| Compound | Method | Remark | Ideal work of separation (W_sep) [J/m²] |
|---|---|---|---|
| Ga(010)/BeAl₂O₄(101) (olivine structure) | ML-r2SCAN+rVV10 | this method failed a lab check | 1.0 |